Estimates, from a fitted model

compound | ML-estimated highest Γ-point phonon frequency [cm⁻¹]
Ba2I10Se15Zn18, 259
Li2CaO2, 520
Se5Te, 228
O12Rh2Se3, 913
Ir4Sb12Zr, 228
AlCs0.2H8N4Rb0.8, 3372
F8PbY2, 468
C2RbRh, 1869